Formula, Space group, Case, Method, Result
Nb-Ni-Os-Sn compound Nb2NiOsSn2, "I-42d, #122", temperature: 300, ML-r2SCAN, "average LTC at 300 K excluding isotope scattering, from r2SCAN Boltzmann transport calculations 14 W/m-K"
AuScSnS3, P-1, at 300 K, ML-r2SCAN, κ_L (isotopically pure) 1.3 W/m-K
CdZnSe2, Pnma, temperature: 300, ML-r2SCAN, "average LTC at 300 K excluding isotope scattering, from r2SCAN Boltzmann transport calculations 2.7 W/m-K"
PdTiTeO6, P-31c, at 300 K, ML-r2SCAN, κ_L (isotopically pure) 9 W/m-K
MgBeSe2 (magnesium beryllium selenide), "P-421m, #113", temperature: 300, ML-r2SCAN+rVV10, "average LTC at 300 K excluding isotope scattering, from r2SCAN Boltzmann transport calculations 17 W/m-K"
Ba6MoPt2O11 (barium molybdenum platinum oxide), "C2, #5", temp. 300 K, ML-r2SCAN, κ_L (isotopically pure) 1.8 W/m-K
Ba3Ce3EuCdF28, "R3m, #160", temp. 300 K, ML-r2SCAN, κ_L (isotopically pure) 0.8 W/m-K
Rb2SnTe5 (rubidium tin telluride), "I4/mcm, #140", -, ML-r2SCAN+rVV10, "average LTC at 300 K excluding isotope scattering, from r2SCAN Boltzmann transport calculations 0.7 W/m-K"
Zn3PtO5 (zinc platinum oxide), "Pbam, #55", -, ML-r2SCAN, "average LTC at 300 K excluding isotope scattering, from r2SCAN Boltzmann transport calculations 9 W/m-K"
NaHoTe2 (sodium holmium telluride), "R-3m, #166", -, ML-r2SCAN+rVV10, "average LTC at 300 K excluding isotope scattering, from r2SCAN Boltzmann transport calculations 2.6 W/m-K"
Ba5In2Sb6 (barium indium antimonide), "Pbam, #55", temp. 300 K, ML-r2SCAN, κ_L (isotopically pure) 1.3 W/m-K
Ce(CO3)2, "I-42d, #122", temp. 300 K, ML-r2SCAN, κ_L (isotopically pure) 2.3 W/m-K
MgMnSn2As4 (magnesium manganese tin arsenide), "I-4, #82", -, ML-r2SCAN+rVV10, "average LTC at 300 K excluding isotope scattering, from r2SCAN Boltzmann transport calculations 10 W/m-K"
Zr4Se3S5, "R3m, #160", temperature: 300, ML-r2SCAN+rVV10, "average LTC at 300 K excluding isotope scattering, from r2SCAN Boltzmann transport calculations 7 W/m-K"
Li2Cd3Cl6O30, "R-3, #148", temp. 300 K, ML-r2SCAN+rVV10, κ_L (isotopically pure) 0.8 W/m-K
Na2Y2ZrSe6, C2/m, temperature: 300, ML-r2SCAN+rVV10, "average LTC at 300 K excluding isotope scattering, from r2SCAN Boltzmann transport calculations 2.2 W/m-K"
SrTeO3, "P21/c, #14", temp. 300 K, ML-r2SCAN, κ_L (isotopically pure) 1.8 W/m-K
SrGaMoRh3O10, P42nm, -, ML-r2SCAN, "average LTC at 300 K excluding isotope scattering, from r2SCAN Boltzmann transport calculations 7 W/m-K"
Li2InAlTe4 (lithium indium aluminum telluride), "I-4, #82", temperature: 300, ML-r2SCAN, "average LTC at 300 K excluding isotope scattering, from r2SCAN Boltzmann transport calculations 5 W/m-K"
AgBiPdSe3 (silver bismuth palladium selenide), "P212121, #19", temp. 300 K, ML-r2SCAN+rVV10, κ_L (isotopically pure) 0.8 W/m-K
Cs3Pr2In3Sb4O12, "P-3m1, #164", -, ML-r2SCAN+rVV10, "average LTC at 300 K excluding isotope scattering, from r2SCAN Boltzmann transport calculations 1.9 W/m-K"
NaBa4Ru3O12, P63mc, at 300 K, ML-r2SCAN, κ_L (isotopically pure) 2.1 W/m-K
CsSiBi, "C2221, #20", temperature: 300, ML-r2SCAN, "average LTC at 300 K excluding isotope scattering, from r2SCAN Boltzmann transport calculations 0.28 W/m-K"
MgAu2O4 (magnesium gold oxide), "P31m, #157", temp. 300 K, ML-r2SCAN, κ_L (isotopically pure) 16 W/m-K
TiGe4Te10, "P-1, #2", -, ML-r2SCAN, "average LTC at 300 K excluding isotope scattering, from r2SCAN Boltzmann transport calculations 1.2 W/m-K"
Cs2K3Co2Se4 (cesium potassium cobalt selenide), "Ama2, #40", temp. 300 K, ML-r2SCAN, κ_L (isotopically pure) 0.5 W/m-K
CsSrNbSe4 (cesium strontium niobium selenide), "P21/m, #11", temperature: 300, ML-r2SCAN+rVV10, "average LTC at 300 K excluding isotope scattering, from r2SCAN Boltzmann transport calculations 0.4 W/m-K"
Ag4TeS3O14, "Imma, #74", temp. 300 K, ML-r2SCAN, κ_L (isotopically pure) 0.6 W/m-K
Zr2N2O, "P-3m1, #164", temp. 300 K, ML-r2SCAN, κ_L (isotopically pure) 11 W/m-K
Sr3La4Er2Pt3O15, "Pm, #6", temperature: 300, ML-r2SCAN, "average LTC at 300 K excluding isotope scattering, from r2SCAN Boltzmann transport calculations 2.2 W/m-K"
LiCuP2N4, "I-4, #82", -, ML-r2SCAN, "average LTC at 300 K excluding isotope scattering, from r2SCAN Boltzmann transport calculations 21 W/m-K"
CaIn2P2 (calcium indium phosphide), "P63/mmc, #194", -, ML-r2SCAN, "average LTC at 300 K excluding isotope scattering, from r2SCAN Boltzmann transport calculations 6 W/m-K"